compound  theory  remark  formation energy [eV/atom]
amorphous Co63Si16B21  ML-DFT (r2SCAN)  a learned potential made the glass  -0.09